# Estimates from a network trained on simulations for possibly hypothetical materials (not first-principles results)

Calculations on Cmcm Pd3Te2(010) on Pnma GdGaO3(100) with ML-r²SCAN+rVV10 (remark: this method failed a lab check) yield an ideal work of separation of 0.90 J m⁻².